Values estimated by a neural network for real and hypothetical materials

## gallium nitride (0001) with a hafnium carbide overlayer
ML-DFT-r2SCAN results
specific interface energy γ$_{i}$: -0.4 J/m^2

## AgGaSnS4 (I-4)
ML-r²SCAN+rVV10 results
effective mass of electrons: 0.27 m_0

## glassy B$_{2}$O$_{3}$-SiO$_{2}$ (molar ratio 63.9:36.1)
ML-r²SCAN with HSE06's shift results
remark: a learned potential made the glass; this method failed a lab check
predicted optical gap E$_{opt}$ from Tauc extrapolation: 8.1 eV

## InAlSb2 (R3m), Mg on Al's site
ML-r²SCAN+rVV10 with HSE06 band edges results
remark: further charges may be stable
(+/0) CTL above the VBM: 0.0 eV

## ordered In$_{0.5}$Ga$_{0.5}$Sb (I$\bar{4}$2d, #122), substitutional Si on the Ga site (Si$_{\mathrm{Ga}}$)
ML-r²SCAN with HSE06 band edges results
remark: further charges may be stable
(+/0) CTL above the VBM: 0.6 eV

## RhSbP (P21/c), Si on P's site
ML-r²SCAN with HSE06 band edges results
remark: further charges may be stable
(0/-) CTL above the VBM: 0.0 eV

## junction between In$_{0.625}$Ga$_{0.375}$As$_{0.6875}$P$_{0.3125}$ and In$_{0.125}$Ga$_{0.875}$As$_{0.125}$Sb$_{0.875}$, coherently strained to (001)-oriented InAs$_{0.125}$P$_{0.875}$
ML-HSE06+SOC results
remark: this method failed a lab check
band offset VBM(In$_{0.625}$Ga$_{0.375}$As$_{0.6875}$P$_{0.3125}$) − VBM(In$_{0.125}$Ga$_{0.875}$As$_{0.125}$Sb$_{0.875}$): -0.8 eV

## Gd$_{4}$AlZn$_{2}$Ni$_{8}$Au$_{3}$ (P4/mmm, #123)
ML-DFT-r2SCAN results
incompressibility: 118 GPa

## glassy Si$_{0.97}$Ta$_{0.03}$O$_{1.34}$N$_{0.45}$
an ML model of a learned potential results
ρ: 2.7 g/cm^3

## glassy S$_{74}$Sb$_{26}$
an ML model of a learned potential results
ρ: 3.4 g/cm^3

## amorphous Cr40Mg38Zn22 oxide
ML-r²SCAN+rVV10 results
remark: a learned potential made the glass
modulus of elasticity in tension: 79 GPa

## Y4Al16CuRh5 (P-3m1)
ML-DFT-r2SCAN results
predicted energy band gap: 0.0 eV

## crystalline Cu$_{3}$Ba electrode on hafnium silicate
ML-DFT-r2SCAN results
remark: a learned potential made the glass
work of separation with slabs frozen at the interface geometry: 1.9 J/m^2

## aluminum antimonide (110) (F$\bar{4}$3m)/Sr$_{3}$SnO(110) (Pm$\bar{3}$m)
ML-r²SCAN+rVV10 results
remark: this method failed a lab check
interface separation energy: 0.9 J/m^2

## thulium nitride (100) (Fm$\bar{3}$m) grown on Ge$_{2}$ON$_{2}$(010) (Cmc2$_{1}$), fit 2
ML-r²SCAN+rVV10 with HSE06 band edges results
remark: 4f levels left out
band offset VBM(TmN) − VBM(Ge$_{2}$ON$_{2}$): 1.9 eV

## Rh$_{3}$Fe electrode on hafnium oxide
ML-DFT-r2SCAN results
remark: a learned potential made the glass
work of separation with slabs frozen at the interface geometry: 1.8 J/m^2

## P63/mcm Ti5Si3(10-10) on Fd-3m C(111)
ML-r²SCAN+rVV10 results
remark: this method failed a lab check
interface separation energy: 6.3 J/m^2

## CuAg7 (P4/mmm)
ML-DFT-r2SCAN results
predicted energy band gap: 0.0 eV

## glassy Sb$_{60}$Se$_{23}$In$_{13}$Ge$_{4}$
ML-DFT-r2SCAN results
remark: a learned potential made the glass
ε$_{s}$: 39

## In$_{2}$ReBr$_{6}$ (P2$_{1}$/c, #14)
ML-r²SCAN+rVV10 results
remark: without LO-TO splitting
highest Γ-point phonon frequency: 227 1/cm

## glassy P$_{2}$O$_{5}$–PbO (52.7 mol% P$_{2}$O$_{5}$, 47.3 mol% PbO)
ML-r²SCAN+rVV10 results
remark: a learned potential made the glass
ρ: 4.6 g/cm^3

## Ga$_{2}$TeOS (P321, #150)
ML-r²SCAN+rVV10 results
remark: without LO-TO splitting
highest Γ-point phonon frequency: 648 1/cm

## glassy La$_{2}$O$_{3}$–SiO$_{2}$–HfO$_{2}$–ZrO$_{2}$ (37 mol% La$_{2}$O$_{3}$, 31.5 mol% SiO$_{2}$, 23.3 mol% HfO$_{2}$, 8.2 mol% ZrO$_{2}$)
ML-r²SCAN with HSE06's shift results
remark: a learned potential made the glass; this method failed a lab check
predicted optical gap E$_{opt}$ from Tauc extrapolation: 5.6 eV

## TiMo$_{2}$Cr$_{2}$ (Cmcm, #63)
ML-DFT-r2SCAN results
enthalpy of formation: 0.0 eV/atom

## (105)-oriented LiPt$_{7}$In$_{2}$ surface (I4/mmm, #139)
ML-DFT-r2SCAN results
E$_{vac}$ − E$_{F}$: 4.8 eV

## glassy Sb$_{44}$Ge$_{27}$Sn$_{19}$In$_{10}$
ML-DFT-r2SCAN results
remark: a learned potential made the glass
ε$_{s}$: 34

## C$_{9}$H$_{6}$CoN$_{8}$O$_{2}$ (C2, #5)
ML-r²SCAN+rVV10 results
predicted energy band gap: 1.5 eV

## Sc$_{2}$S$_{3}$ (Fddd, #70), interstitial H atom (H$_{\mathrm{i}}$)
ML-DFT-HSE06 results
remark: further charges may be stable
(+/0) CTL above the VBM: 2.0 eV

## ZnBeGa4S8 (P-4)
ML-DFT-r2SCAN results
hole effective mass m$_{p}$*: 1.2 m_0

## amorphous Si47Te32Se21
ML-r²SCAN+D3 results
remark: a learned potential made the glass
formation energy: -0.1 eV/atom

## amorphous Hf95Se5 oxide
ML-r²SCAN+rVV10 results
remark: a learned potential made the glass
modulus of elasticity in tension: 147 GPa

## (105)-oriented NaU$_{2}$O$_{2}$Br$_{6}$ surface (Immm, #71)
ML-DFT-r2SCAN results
valence band maximum below the vacuum level: 6.0 eV